Within ML-r2SCAN shifted to the HSE06 gap, C2 Cu1 Li2 O6 (space group #14) is found to have a maximum theoretical PV efficiency for a 0.5-micrometer-thick absorber (direct absorption only) of 0 %.

Co2 Ni3 O19 Sr13 (space group #121) was studied in ML-r2SCAN+U shifted to the HSE06 gap, where its maximum theoretical PV efficiency for a 0.5-micrometer-thick absorber (direct absorption only) equals 5 %.

In3 O7 V1 (space group #2) was studied in ML-r2SCAN shifted to the HSE06 gap, where its maximum theoretical PV efficiency for a 0.5-micrometer-thick absorber (direct absorption only) equals 1 %.

Within ML-r2SCAN+U shifted to the HSE06 gap, In1 O6 Te1 Y1 (space group #163) is found to have a maximum theoretical PV efficiency for a 0.5-micrometer-thick absorber (direct absorption only) of 0 %.

F6 Mn1 P1 Tl1 (space group #8) was studied in ML-r2SCAN+rVV10 shifted to the HSE06 gap, where its maximum theoretical PV efficiency for a 0.5-micrometer-thick absorber (direct absorption only) equals 0 %.

Sn4BaPt4O11 (space group P-1) was studied in ML-r2SCAN shifted to the HSE06 gap, where its maximum theoretical PV efficiency for a 0.5-micrometer-thick absorber (direct absorption only) equals 19 %.

Within ML-r2SCAN shifted to the HSE06 gap, Br7 Pb2 Rb3 (space group #139) is found to have a maximum theoretical PV efficiency for a 0.5-micrometer-thick absorber (direct absorption only) of 14 %.

Within ML-r2SCAN shifted to the HSE06 gap, Cs3 Na2 Pu1 Se6 (space group #12) is found to have a maximum theoretical PV efficiency for a 0.5-micrometer-thick absorber (direct absorption only) of 27 %.

As2 Rb2 S1 Se3 (space group #1) was studied in ML-r2SCAN+rVV10 shifted to the HSE06 gap, where its maximum theoretical PV efficiency for a 0.5-micrometer-thick absorber (direct absorption only) equals 13 %.

Li1 Sb1 Sn1 Te3 (space group #156) was studied in ML-r2SCAN shifted to the HSE06 gap, where its maximum theoretical PV efficiency for a 0.5-micrometer-thick absorber (direct absorption only) equals 21 %.

B2 Hf1 O6 Sn1 (space group #2) was studied in ML-r2SCAN shifted to the HSE06 gap, where its maximum theoretical PV efficiency for a 0.5-micrometer-thick absorber (direct absorption only) equals 0 %.

Within ML-r2SCAN+rVV10 shifted to the HSE06 gap, C4H16Cl4CuN6 (space group C2/c) is found to have a maximum theoretical PV efficiency for a 0.5-micrometer-thick absorber (direct absorption only) of 3 %.

Within ML-r2SCAN shifted to the HSE06 gap, Cr3 Ga1 S6 (space group #141) is found to have a maximum theoretical PV efficiency for a 0.5-micrometer-thick absorber (direct absorption only) of 20 %.

Ca4 Ni1 O14 Si4 Zn1 (space group #81) was studied in ML-r2SCAN+U shifted to the HSE06 gap, where its maximum theoretical PV efficiency for a 0.5-micrometer-thick absorber (direct absorption only) equals 0 %.

CaSm2SnO6 (space group R3) was studied in ML-r2SCAN shifted to the HSE06 gap, where its maximum theoretical PV efficiency for a 0.5-micrometer-thick absorber (direct absorption only) equals 0 %.

YH27C26N5Cl7 (space group Pmmm) was studied in ML-r2SCAN+rVV10 shifted to the HSE06 gap, where its maximum theoretical PV efficiency for a 0.5-micrometer-thick absorber (direct absorption only) equals 1 %.